Within ML-r2SCAN, Ti13Si3B20 (No. 187) is found to have a total DOS at the Fermi energy of 0.210 per eV per atom.